# ML estimates (not calculations)

Formula & Space group & Functional & Bulk modulus B [GPa] \\
\hline
Nb$_3$V$_3$Sb$_2$ & P321, no. 150 & ML-DFT (r2SCAN) & 177 \\